Surrogate-model predictions

| Compound | Method | Remark | Ideal work of separation [J m-2] |
|---|---|---|---|
| I4/mmm Pt2Si(112) on top of Pnnm PtGe2(010) | ML-r2SCAN+rVV10 | - | 2.41 |
| I4/mcm Ir3Si(101) on Pm-3m TmAu(110) | ML-r2SCAN+rVV10 | - | 3.93 |
| P6/mmm ThIr5(0001) on Im-3m Na(111) | ML-r2SCAN+rVV10 | - | 2.34 |
| P4132 Nb3Al2C(100) on top of Pm-3m LaPb3(110) | ML-r2SCAN+rVV10 | - | 2.22 |
| P63/mmc Pt2Si3(0001) on top of Fm-3m CdF2(111) | ML-r2SCAN+rVV10 | this method failed a lab check: work of separation | 1.12 |
| Rh(001) on Ta-ended Ta2N(10−11) (ε-Fe2N structure) | ML-r2SCAN+rVV10 | this method has passed no lab check, and failed one on pairs that react | 6.02 |
| Fm-3m NdSe(100) on top of Im-3m Na(111) | ML-r2SCAN+rVV10 | - | 0.51 |
| I4/mmm In(001) on top of I4/mmm Hf3Te2(001) | ML-r2SCAN+rVV10 | - | 0.45 |
| C-terminated Ti3AlC(111) covered by La(001) | ML-r2SCAN+rVV10 | this method has passed no lab check, and failed one on pairs that react | 3.04 |
| R-3m SrSn2As2(0001) on P63/mmc Ti3SiC2(0001) | ML-r2SCAN+rVV10 | - | 2.05 |
| Cmcm TiSi2(001) on top of P63/mcm Zr5Al3C(10-10) | ML-r2SCAN+rVV10 | - | 2.95 |
| I4/m Nb4N5(001) on Im-3m Nb(110) | ML-r2SCAN+rVV10 | - | 3.67 |
| Fddd TiGe2(010) on top of Pbcn Rh2S3(100) | ML-r2SCAN+rVV10 | this method failed a lab check: work of separation | 1.76 |
| YB6(111) covered by CuPd(110) | ML-r2SCAN+rVV10 | this method has passed no lab check, and failed one on pairs that react | 2.63 |
| Immm Nb3B4(001) on top of P-6m2 GaSe(0001) | ML-r2SCAN+rVV10 | this method failed a lab check: work of separation | 1.17 |
| P4/nmm LaCuOS(102) on top of Fm-3m RbCl(110) | ML-r2SCAN+rVV10 | - | 0.47 |
| Sn-terminated Zr2SnC(0001) covered by Cu(111) | ML-r2SCAN+rVV10 | this method has passed no lab check, and failed one on pairs that react | 2.67 |
| P63/mmc Co(0001) on top of Fm-3m Cs2TeBr6(111) | ML-r2SCAN+rVV10 | this method failed a lab check: work of separation | 0.94 |
| P-62m Pt2Ge(10-10) on Pnma TiB(210) | ML-r2SCAN+rVV10 | - | 4.27 |
| P42/mnm MoO2(101) on top of Pmmn CuTe(001) | ML-r2SCAN+rVV10 | - | 0.6 |
| F-43m BeTe(110) on top of R-3m B(11-20) | ML-r2SCAN+rVV10 | - | 1.2 |
| Im-3m Ra(100) on Fm-3m PaAs(100) | ML-r2SCAN+rVV10 | - | 0.83 |
| I-42d CdSiAs2(110) on Pna21 BiInO3(100) | ML-r2SCAN+rVV10 | - | 1.39 |
| I4/mmm Mn2Au(110) on top of Pm-3m YPt3(110) | ML-r2SCAN+rVV10 | - | 3.69 |